orthorhombic MgCa2Se2S (No. 67), Mg-site vanadium by ML-DFT-HSE06 (remark: further charges may be stable) → transition level below conduction band (+1/0) 1.66 eV
monoclinic MgSiO3 (No. 15), Mg-site Co (Co(Mg)) by ML-DFT-HSE06 (remark: further charges may be stable) → transition level below conduction band (+1/0) 4.92 eV
orthorhombic Li2PtSe2 (No. 36), Se-site Br (Br(Se)) by ML-DFT-HSE06 (remark: further charges may be stable) → transition level below conduction band (+1/0) 0.65 eV
MgZn2O3 (Imm2), Ni on Mg's site by ML-r²SCAN with HSE06 band edges (remark: further charges may be stable) → transition level below conduction band (+1/0) 2.03 eV
MgZnSe2 (R3m), Cu on Mg's site by ML-DFT-HSE06 (remark: further charges may be stable) → transition level below conduction band (+1/0) 2.55 eV
orthorhombic FeTaO4 (No. 60), Fe vacancy (V(Fe)) by ML-DFT-HSE06 (remark: further charges may be stable) → transition level below conduction band (+1/0) 2.84 eV
orthorhombic PdF4 (No. 43), F-site Se (Se(F)) by ML-r²SCAN with HSE06 band edges (remark: further charges may be stable) → transition level below conduction band (+1/0) 1.82 eV
rhombohedral ordered Cd0.5Zn0.5Te (No. 160), Zn-site vanadium by ML-DFT-HSE06 (remark: further charges may be stable) → transition level below conduction band (+1/0) 1.17 eV